Estimates, from a fitted model

For each compound: ML-estimated volume per atom [Å³]; ML-estimated heat conductivity [W/m·K]; ML-estimated melting point [K]
GaSr₃Te₄Cl: 32 0.66 1337
Bi₂ScIO₄: 17.4 1.38 1419
W₇Pd₃TiTb: 16.5 15.4 2173
Pt₃MnC₄ (Immm, No. 71): 12.1 16.2 1385
NiBaSi: 24 4.26 1376
Pt₂TbP₂: 16.4 16.6 1780
TiLi₂Rb₄Si₄O₁₃: 14.4 1.52 1302
Sr₄Zn₃O₁₀B: 13.8 1.75 1598